Predictions of a model fitted to DFT for real and hypothetical materials (not calculations).

Compound & Method & Unrelaxed work of separation W$_{sep}$ [J/m^2] \\
\hline
VN(100) contact to 1L-BiOCl & ML-r2SCAN+rVV10 & 0.42 \\